These calculated values have been blurred a little, so none is exact

According to approximate HSE06, a complex of substitutional Li on the Ga sublattice and Li in place of one Ga atom in hexagonal GaN has a binding energy evaluated at mid-gap of -0.65 eV.
At the approximate HSE06 level, Mg substituting for Ga in beta-Ga2O3 [C2/m] shows a +1/0 thermodynamic level (from VBM) of 0.13 eV.
At the approximate HSE06 level, N substituting for O next to a Li_i interstitial in quartz (SiO2) [P3221] shows a transition level above valence band (+1/0) of 1.57 eV.
According to approximate HSE06, Na on the Sr sublattice adjacent to the Na_Sr substitutional defect in antiferrodistortive SrTiO3 (remark: sensitive to the host's soft mode; the perfect host can distort, which the reference lacks) has a Fermi-level-dependent binding energy at mid-gap of -0.7 eV.
At the approximate HSE06 level, a vacancy left by a missing Zn atom and a single Zn vacancy on neighbouring sites in zinc-blende ZnSe [F-43m] (remark: v_Zn–v_Zn can rearrange into a lower defect) shows a binding energy associated with v_Zn(-1) + v_Zn(-1) → v_Zn–v_Zn(-2) of 1 eV.
According to approximate HSE06, B on the Ge sublattice and B at a site normally held by Ge on neighbouring sites in Ge-I has a binding energy of the -2 complex of -0.71 eV.
According to approximate HSE06, a nearest-neighbor pair of a Cu interstitial and N in place of one O atom in α-Al2O3 (remark: N_O–Cu_i(+5) may not be converged) has a +5/+3 ionization level above the VBM of 0.22 eV.
At the approximate r2SCAN level, interstitially diffusing S in charge state +2 in HfO2 [P21/c] (monoclinic) shows a hopping barrier for long-range diffusion (within the (1 0 0) plane) of 2.67 eV.
At the approximate r2SCAN level, mobile interstitial C with charge 0 in WSe2 [P63/mmc] (bulk 2H) shows a migration barrier (within the (0 0 1) plane) of 1.9 eV.
According to approximate HSE06, Hf on Y's site next to Si on Y's site in bixbyite Y2O3 has a binding energy (positive if they attract) (between neutral defects) of 0.84 eV.
At the approximate HSE06 level, Mg occupying one Al site next to the O vacancy in rhombohedral LaAlO3 [R-3c] shows a neutral complex dissociation energy of 4.59 eV.
According to approximate HSE06, substitutional Ga on the Mg site and the O monovacancy on neighbouring sites in MgO [Fm-3m] has a depth of the 0/-1 level below the CBM of 0.42 eV.